Estimated by a model fitted to DFT

At the ML-estimated r2SCAN+rVV10 level, PtSn2(111) (Fm-3m)/AlSb(111)A (F-43m) (remark: this method failed a lab check: work of separation) shows an ideal work of separation (W_sep) of 1.08 J m⁻².
According to ML-estimated r2SCAN+rVV10, PrOI(001) (P4/nmm)/NdSe2(100) (P21/c) has an ideal work of separation (W_sep) of 0.42 J m⁻².
At the ML-estimated r2SCAN+rVV10 level, Cmcm Nb2B3(010) on R-3c Ni3C(10-14) shows an ideal work of separation (W_sep) of 5.4 J m⁻².
According to ML-estimated r2SCAN+rVV10, Ti2InN(0001) (P63/mmc)/SnO2(100) (P42/mnm) (remark: this method failed a lab check: work of separation) has an ideal work of separation (W_sep) of 5.19 J m⁻².
At the ML-estimated r2SCAN+rVV10 level, V(110) (Im-3m)/PdTe(10-11) (P63/mmc) shows an ideal work of separation (W_sep) of 3.28 J m⁻².
At the ML-estimated r2SCAN+rVV10 level, ErMg(110) (Pm-3m)/Co2AlSi2(11-20) (P-3m1) shows an ideal work of separation (W_sep) of 3.07 J m⁻².
At the ML-estimated r2SCAN+rVV10 level, P4/mmm MnAl(201) on P-6m2 ZrTe(10-11) shows an ideal work of separation (W_sep) of 2.37 J m⁻².
According to ML-estimated r2SCAN+rVV10, Fm-3m K2S(110) on P42/mnm GeO2(100) has an ideal work of separation (W_sep) of 0.56 J m⁻².
According to ML-estimated r2SCAN+rVV10, ZrSiS(001) (P4/nmm)/Os(0001) (P63/mmc) has an ideal work of separation (W_sep) of 2 J m⁻².
According to ML-estimated r2SCAN+rVV10, SrPd5(10-10) (P6/mmm)/LiZnN(100) (F-43m) (remark: this method failed a lab check: work of separation) has an ideal work of separation (W_sep) of 2.33 J m⁻².
According to ML-estimated r2SCAN+rVV10, NbRu(101) (P4/mmm)/NbIr(101) (P4/mmm) has an ideal work of separation (W_sep) of 4.76 J m⁻².
At the ML-estimated r2SCAN+rVV10 level, Fddd TiGe2(010) on P-3m1 CaI2(0001) (remark: this method failed a lab check: work of separation) shows an ideal work of separation (W_sep) of 0.22 J m⁻².
According to ML-estimated r2SCAN+rVV10, PaN(111) (Fm-3m)/Pt(111) (Fm-3m) has an ideal work of separation (W_sep) of 6 J m⁻².
At the ML-estimated r2SCAN+rVV10 level, MoSi2(101) (I4/mmm)/RbCaF3(110) (Pm-3m) (remark: this method failed a lab check: work of separation) shows an ideal work of separation (W_sep) of 0.82 J m⁻².
At the ML-estimated r2SCAN+rVV10 level, HoTl(110) (Pm-3m)/Pd(110) (Fm-3m) shows an ideal work of separation (W_sep) of 4.08 J m⁻².
According to ML-estimated r2SCAN+rVV10, Pm-3n W(111) on Fm-3m AgBr(111) (remark: this method failed a lab check: work of separation) has an ideal work of separation (W_sep) of 2.1 J m⁻².